Estimates from a network trained on simulations for possibly hypothetical materials (not simulated directly).

When orthorhombic Ga₃Na₂K₅Se₈ [Cmcm] is calculated with ML-r2SCAN+rVV10, the static dielectric constant is 9. When amorphous As54Ta46 oxynitride with 30% N is calculated with ML-r2SCAN+rVV10 (remark: a learned potential made the glass), the density is 6.4 g/cm³. We ran ML-r2SCAN+rVV10 with HSE06 band edges on P63mc BeO(10-10) on P-3m1 SrZn2P2(10-11) and found that its valence offset (film less substrate) is -4.6 eV. We ran ML-r2SCAN with HSE06 band edges on substitutional C on the P site in monoclinic Ca₄SrP₈ [C2/m] (remark: further charges may be stable) and found that its transition level above valence band (0/-1) is 0.7 eV. We ran ML-r2SCAN+rVV10 on the graphite/ML tin selenide junction and found that its unrelaxed work of separation is 0.3 J/m². We ran ML-r2SCAN+rVV10 with HSE06 band edges on cubic copper(I) iodide (110) with a rutile ruthenium dioxide (110) overlayer (remark: this method failed a lab check) and found that its electron barrier is 2.0 eV. When the copper monotelluride–aluminum nitride (0001) interface is calculated with ML-r2SCAN with HSE06 band edges (remark: this method failed a lab check), the electron barrier is 1.8 eV. We ran ML-r2SCAN on tetragonal Al₂NaPSe₂ [I4̄m2] (temperature: 300) and found that its mean lattice thermal conductivity with one isotope of each element at 300 K by the Boltzmann equation in r2SCAN is 7 W/(m K). We ran ML-r2SCAN on monoclinic Ir₃Ni₄Y₂Sr₂ [C2/m] and found that its shear modulus is 38 GPa. We ran ML-r2SCAN on amorphous Sc53Al24Bi23 oxide (remark: a learned potential made the glass) and found that its static dielectric constant is 19. When tetragonal Ti₂YLa₂N₆ [I4/mmm] is calculated with ML-r2SCAN, the estimated band gap is 0.0 eV. When a-SiO₂/(Ag,Ti)Ox/a-HfO₂ (Ag:Ti = 75:25 in the interlayer) is calculated with ML-r2SCAN (remark: a learned potential made the glass; this method failed a lab check; the HfO2 is largely crystalline), the threshold shift is -0.86 V.